At the ML-r²SCAN with HSE06's shift level, Sb₅₁Te₄₀Ge₉ glass (remark: a learned potential made the glass; this method failed a lab check) shows a predicted Tauc gap of 0.38 eV.
According to ML-r²SCAN with HSE06's shift, Ge₀.₇₁Zr₀.₂₉O₂ glass (remark: a learned potential made the glass; this method failed a lab check) has a predicted Tauc gap of 5.06 eV.
According to ML-r²SCAN with HSE06's shift, SiO₂/La₂O₃-doped HfO₂ glass (7.3 mol% SiO₂ and 4.7 mol% La₂O₃) (remark: a learned potential made the glass; this method failed a lab check) has a predicted Tauc gap of 5.57 eV.
According to ML-r²SCAN with HSE06's shift, MgO-Al₂O₃-P₂O₅ glass (24.1 mol% Al₂O₃ and 21.9 mol% P₂O₅, balance MgO) (remark: a learned potential made the glass; this method failed a lab check) has a predicted Tauc gap of 6.17 eV.
According to ML-r²SCAN with HSE06's shift, amorphous Ge38Si32Al20Ca10 oxide (remark: a learned potential made the glass; this method failed a lab check) has a predicted Tauc gap of 5.21 eV.
At the ML-r²SCAN with HSE06's shift level, amorphous Si56N36Zr8 oxide (remark: a learned potential made the glass; this method failed a lab check) shows a predicted Tauc gap of 4.89 eV.
According to ML-r²SCAN with HSE06's shift, Sc₂O₃-doped TiO₂ glass (8.7 mol% Sc₂O₃) (remark: a learned potential made the glass; this method failed a lab check) has a predicted Tauc gap of 4.07 eV.
According to ML-r²SCAN with HSE06's shift, Al₂O₃-HfO₂-Lu₂O₃ glass (39.4 mol% Al₂O₃ and 6.6 mol% Lu₂O₃, balance HfO₂) (remark: a learned potential made the glass; this method failed a lab check) has a predicted Tauc gap of 5.79 eV.
According to ML-r²SCAN with HSE06's shift, SiO₂/Al₂O₃-doped ZrO₂ glass (12.6 mol% SiO₂ and 4.7 mol% Al₂O₃) (remark: a learned potential made the glass; this method failed a lab check) has a predicted Tauc gap of 5.22 eV.
At the ML-r²SCAN with HSE06's shift level, HfO₂-Lu₂O₃-La₂O₃ glass (23.2 mol% Lu₂O₃ and 5.8 mol% La₂O₃, balance HfO₂) (remark: a learned potential made the glass; this method failed a lab check) shows a predicted Tauc gap of 5.49 eV.
According to ML-r²SCAN with HSE06's shift, amorphous Ag16Si12Se72 (remark: a learned potential made the glass; this method failed a lab check) has a predicted Tauc gap of 1.02 eV.
At the ML-r²SCAN with HSE06's shift level, As₆₈Te₃₀Sn₂ glass (remark: a learned potential made the glass; this method failed a lab check) shows a predicted Tauc gap of 0.62 eV.